Estimates, from a fitted model

Table. ML-estimated bandgap [eV].
Si0.04Ge0.96: 0.76
ScAgSeO: 1.88
Rb2NaInCl6: 4.65
Rb2Ga3CuSe6: 1.72
Zn4.12GaSn1.88O8: 2.94
SnS0.96Se0.04: 1.10
Pb0.92Fe0.08S: 0.87
SnSb0.92Gd0.08Te3 [R-3]: 0.36
K3Nd0.95La0.05As2S8: 2.30
Ba4V6Mo6Cl6O21: 1.18
ZnNd2S4: 2.61
Al2Ir4S11: 1.39
CsTb9(Ni2Te9)2: 0.33
Ce0.95Gd0.05O2: 3.20
KCrTeF: 1.48
Pb0.4Ba0.3Sr0.3Te0.3Se0.7O4 [I41/a]: 3.65
TlInO2: 2.38
La0.4Lu0.6PO4: 8.13
ZnGaTmS4: 3.02
CsCuI3: 1.45
LiNd4Si3Se6Te10: 1.11
CsSb3S5: 1.97
YBi2Br0.1Cl0.9O4: 2.49
CaTe0.5Se0.5 [Fm-3m]: 3.80